Machine-learning estimates, not calculations

Q: What does ML-estimated HSE06 give for the As_O-Fᵢ associate in monoclinic hafnium oxide?
A: The E_bind (Fermi energy at the conduction band edge, > 0 is attractive) is 0.27 eV.

Task: estimate the surrogate HSE06 result for the La_W-La_W associate in 2H-tungsten diselenide (remark: shallow levels aren't counted).
Answer: transition level ε(-/0) measured from the VBM 0.68 eV

Q: What does estimated HSE06 give for the Ge_Ga-Naᵢ associate in alpha-gallium nitride?
A: The E_bind (Ge_Ga⁺ + Naᵢ⁺ + 2 e⁻ ⇌ (Ge_Ga-Naᵢ)⁰, > 0 is attractive) is -0.36 eV.

Task: estimate the ML-estimated HSE06 result for the Au_Si-Sc_Si associate in silicon-I.
Answer: E_bind (Fermi energy at the valence band edge, > 0 is attractive) 1.64 eV

Q: What does ML-HSE06 give for the Ni_Zr-Nᵢ associate in monoclinic zirconia in P2₁/c?
A: The E_bind (Ni_Zr³⁻ + Nᵢ²⁻ ⇌ (Ni_Zr-Nᵢ)⁵⁻, > 0 is attractive) is -0.46 eV.

Task: estimate the ML-HSE06 result for F on O's site next to interstitial Ni in tetragonal SrTiO3 in I4/mcm (remark: shallow levels aren't counted).
Answer: transition level ε(+/2+) measured from the VBM 2.88 eV

Q: What does ML-estimated HSE06 give for the As_Si-S_C associate in 4H-silicon carbide (remark: shallow levels aren't counted)?
A: The transition level ε(+/2+) measured from the VBM is 1.52 eV.

Q: What does ML-predicted HSE06 give for As on O's site next to Nb on Y's site in cubic Y2O3 in Ia-3 (remark: shallow levels aren't counted)?
A: The transition level ε(2+/3+) measured from the VBM is 1.8 eV.

Q: What does surrogate r²SCAN give for migration of the Ta interstitial in bixbyite indium oxide in Ia-3 (charge state +4)?
A: The migration barrier is 1.66 eV.

Task: estimate the ML-estimated HSE06 result for In on Ca's site next to a vacancy of Ca in CaF2 in Fm-3m (remark: shallow levels aren't counted).
Answer: transition level ε(-/0) measured from the VBM 1.52 eV

Task: estimate the ML-estimated HSE06 result for O on As's site next to a vacancy of Al in zinc-blende AlAs in F-43m (remark: shallow levels aren't counted).
Answer: transition level ε(2-/-) measured from the VBM 1.13 eV

Task: estimate the ML-predicted r²SCAN result for Ge migration by the vacancy mechanism in ZnO in P63mc (wurtzite, on Zn's site, paired with a vacancy of Zn, charge 0).
Answer: migration barrier 1.72 eV

Q: What does estimated HSE06 give for the Ta_Ti-W_Ti associate in anatase (titanium dioxide)?
A: The E_bind (Ta_Ti⁺ + W_Ti⁰ ⇌ (Ta_Ti-W_Ti)⁺, > 0 is attractive) is -0.01 eV.

Q: What does surrogate HSE06 give for the Sc_Si-Coᵢ associate in HfSiO₄ (hafnium silicate) in I4₁/amd (remark: shallow levels aren't counted)?
A: The transition level ε(-/0) measured from the VBM is 5.94 eV.

Task: estimate the ML-HSE06 result for migration of the vanadium interstitial in α-quartz silica in P3₂21 (charge state 0).
Answer: migration barrier 0.78 eV

Task: estimate the surrogate HSE06 result for the Be_Zn-Sc_Zn associate in ZnTe (zinc telluride) in F-43m.
Answer: E_bind (neutral pair from neutral constituents, > 0 is attractive) 0.12 eV

Q: What does ML-estimated HSE06 give for the N_O-Zr_O associate in zircon-type ZrSiO₄?
A: The E_bind (N_O⁻ + Zr_O⁰ ⇌ (N_O-Zr_O)⁻, > 0 is attractive) is 0.9 eV.

Task: estimate the ML-predicted r²SCAN result for migration of the H interstitial in bulk 2H-molybdenum disulfide in P6₃/mmc (charge state -1).
Answer: migration barrier 0.71 eV

Q: What does surrogate HSE06 give for the As_N-Zr_Al associate in wurtzite aluminum nitride?
A: The E_bind (As_N⁰ + Zr_Al⁰ ⇌ (As_N-Zr_Al)⁰, > 0 is attractive) is 0.41 eV.

Task: estimate the surrogate HSE06 result for the Ag_Zn-Ca_Zn associate in zinc-blende ZnS in F-43m.
Answer: E_bind (Ag_Zn⁰ + Ca_Zn⁰ ⇌ (Ag_Zn-Ca_Zn)⁰, > 0 is attractive) 0.11 eV

Q: What does estimated HSE06 give for the Al_Zr-V_Zr associate in HfZrO₄ (HZO) in Pc (alloy in an ordered configuration) (remark: shallow levels aren't counted)?
A: The transition level ε(3-/-) measured from the VBM is 1.84 eV.

Q: What does ML-HSE06 give for the As_Be-Hᵢ associate in bromellite (beryllium oxide)?
A: The E_bind (neutral pair from neutral constituents, > 0 is attractive) is 4 eV.

Q: What does estimated r²SCAN give for diffusion of the Cd_C-V_C complex in rock-salt tantalum carbide in Fm-3m?
A: The migration barrier is 4.18 eV.

Task: estimate the surrogate HSE06 result for the Cl_N-Sr_B associate in c-boron nitride.
Answer: E_bind (Fermi energy at mid-gap, > 0 is attractive) 2.33 eV